Estimated by a model fitted to DFT

When a pair made of cadmium on the hafnium site and yttrium on the hafnium site in monoclinic HfO2 (P2_1/c, monoclinic) is calculated with ML-HSE06 hybrid DFT, the pair binding energy (positive if bound) for Cd_Hf′′ + Y_Hf′ → (Cd_Hf–Y_Hf)′′′ is -0.32 eV. When B on In's site next to Ge on In's site in bixbyite In2O3 (Ia-3) is calculated with ML-HSE06 hybrid DFT, the pair binding energy (positive if bound) for B_In^{•} + Ge_In^{•} → (B_In–Ge_In)^{••} is 0.11 eV. When Al on B's site next to Zr on B's site in h-BN (P63/mmc) is calculated with estimated HSE06 hybrid DFT, the pair binding energy (positive if bound) for Al_B′ + Zr_B′ → (Al_B–Zr_B)′′ is 0.67 eV. We ran surrogate HSE06 hybrid DFT on Sn on Ga's site next to Sn on Ga's site in zinc-blende GaP (F-43m) and found that its pair binding energy (positive if bound) for Sn_Ga^{•} + Sn_Ga^{•} → (Sn_Ga–Sn_Ga)^{••} is -0.34 eV. We ran ML-predicted HSE06 hybrid DFT on a pair made of beryllium on the aluminum site and cadmium on the aluminum site in zinc-blende AlAs (F-43m, cubic) and found that its pair binding energy (positive if bound) for Be_Al′ + Cd_Al′ → (Be_Al–Cd_Al)′′ is -0.31 eV. We ran ML-predicted HSE06 hybrid DFT on a pair made of boron on the silicon site and calcium on the silicon site in quartz (SiO2) (P3_221, trigonal) and found that its pair binding energy (positive if bound) for B_Si′ + Ca_Si′ → (B_Si–Ca_Si)′′ is 0.53 eV. When a pair made of fluorine on the phosphorus site and magnesium on the indium site in zinc-blende InP is calculated with estimated HSE06 hybrid DFT, the pair binding energy (positive if bound) for F_P^{×} + Mg_In′ → (F_P–Mg_In)′ is 0.69 eV. We ran ML-HSE06 hybrid DFT on a pair made of chlorine on the tellurium site and selenium on the tellurium site in ZnTe (F-43m, cubic) and found that its pair binding energy (positive if bound) for Cl_Te′ + Se_Te^{×} → (Cl_Te–Se_Te)′ is 0.22 eV. When Nb on Zn's site next to interstitial F in wurtzite ZnO (P63mc) is calculated with ML-HSE06 hybrid DFT, the pair binding energy (positive if bound) for neutral pair from neutral constituents is 2.77 eV. We ran estimated HSE06 hybrid DFT on a pair made of hafnium on the scandium site and niobium on the scandium site in cubic Sc2O3 (Ia-3, cubic) and found that its pair binding energy (positive if bound) for Hf_Sc′ + Nb_Sc′ → (Hf_Sc–Nb_Sc)′′ is 0.38 eV. We ran ML-estimated HSE06 hybrid DFT on a pair made of a carbon interstitial and a hydrogen interstitial in α-Al2O3 (R-3c, rhombohedral) and found that its pair binding energy (positive if bound) for Fermi energy at the conduction band edge is 0.21 eV. We ran estimated HSE06 hybrid DFT on a pair made of a hydrogen interstitial and a lithium interstitial in zinc-blende GaAs and found that its pair binding energy (positive if bound) for H_i^{•} + Li_i^{•} → (H_i–Li_i)^{••} is -0.23 eV.